Compound & Symmetry & Theory & Shear modulus μ [GPa] \\
\hline
H28C24N11ClO6 & Cmc2_1 & ML-r²SCAN+rVV10 & 5.6 \\
AlInPd4 & Pmc2_1 & ML-r2SCAN & 45.6 \\